{"formula": "Tb₂(CN₂)₃", "sg": "R3̄c", "xc": "ML-DFT (r2SCAN)", "remark": "4f levels left out", "predicted energy band gap [eV]": 4.37}
{"formula": "MgHfN2", "sg": "I41/amd, no. 141", "case": "Ag substitutional on N, at the chemical potential limit most favorable to the defect", "xc": "ML-r2SCAN with HSE06 band edges", "remark": "further charges may be stable", "defect formation energy E^f for a mid-gap Fermi level [eV]": 5.29}